Machine-learning estimates, not calculations

According to surrogate HSE, Ba on Al's site next to a vacancy of N in wurtzite AlN (P63mc) (remark: shallow levels aren't counted) has an acceptor level (-1/0) above Ev of 4.67 eV.

According to estimated HSE, Hf on Ga's site next to interstitial H in wurtzite GaN (P63mc) (remark: shallow levels aren't counted) has a transition level (0/+2) above Ev of 2.1 eV.

According to surrogate HSE, an aluminum-for-hafnium substitution next to interstitial oxygen in monoclinic hafnium(IV) oxide (remark: shallow levels aren't counted) has a transition level (-3/-1) above Ev of 2.78 eV.

At the ML-HSE level, Si on Zr's site next to interstitial Cl in monoclinic ZrO2 (P21/c) (remark: shallow levels aren't counted) shows an acceptor level (-1/0) above Ev of 3.58 eV.

According to estimated HSE, a niobium-for-indium substitution next to nickel in an interstitial position in cubic diindium trioxide (remark: shallow levels aren't counted) has a transition level (+2/+4) above Ev of 1.49 eV.

At the ML-estimated HSE level, a barium-for-aluminum substitution next to a germanium-for-aluminum substitution in corundum (aluminum(III) oxide) (remark: shallow levels aren't counted) shows a transition level (-4/-2) above Ev of 8.01 eV.

At the ML-HSE level, As on Si's site next to Pt on Si's site in 4H-SiC (P63mc) (remark: shallow levels aren't counted) shows a double acceptor level (-2/-1) above Ev of 2.78 eV.

At the ML-HSE level, carbon in an interstitial position next to nitrogen in an interstitial position in low quartz (silicon(IV) oxide) (remark: shallow levels aren't counted) shows an acceptor level (-1/0) above Ev of 5.24 eV.

According to ML-predicted HSE, cobalt in an interstitial position next to fluorine in an interstitial position in monoclinic gallium sesquioxide (remark: shallow levels aren't counted) has a double donor level (+1/+2) above Ev of 0.61 eV.

At the ML-predicted HSE level, a gallium-for-lanthanum substitution next to hydrogen in an interstitial position in hexagonal lanthanum sesquioxide (remark: shallow levels aren't counted) shows a transition level (-1/+1) above Ev of 3.38 eV.

According to ML-HSE, a scandium-for-molybdenum substitution next to a molybdenum vacancy defect in molybdenite (moly disulfide) (P6_3/mmc) (remark: shallow levels aren't counted) has a triple acceptor level (-3/-2) above Ev of 0.95 eV.

According to surrogate HSE, Cl on Si's site next to interstitial Co in diamond cubic Si (Fd-3m) (remark: shallow levels aren't counted) has a double donor level (+1/+2) above Ev of 0.38 eV.